amorphous Sb7Ge4Se43S46 by ML-r2SCAN+D3 (remark: a learned potential made the glass) => estimated gap without tail states 1.72 eV
Be7HgPo4Te4 (space group C2), point defect Ga_i by an ML model of the study of a defect (r2SCAN, against HSE06's band edges) (remark: further charges may be stable) => defect formation energy E_f (EF at midgap, most favorable chemical potentials) 3.03 eV